| Compound | Symmetry | Functional | Average speed of sound [km/s] |
|---|---|---|---|
| MgSc$_2$YC | P4/mmm | ML-r2SCAN | 4.67 |
| Al$_8$IrZr$_2$ | P4/mmm | ML-r2SCAN | 4.27 |
| CrSO$_4$Cl | C2/c | ML-r²SCAN+U | 3.74 |
| Pt$_{13}$W$_2$ | P-1 | ML-r2SCAN | 2.37 |
| Sr2YScO5 | P21/c | ML-r2SCAN | 3.81 |
| AlZnAu$_2$Mg | P3m1 | ML-r2SCAN | 2.34 |
| BiAuGa$_2$ | P4/mmm | ML-r2SCAN | 1.168 |
| AuPdNbV | P4mm | ML-r2SCAN | 2.46 |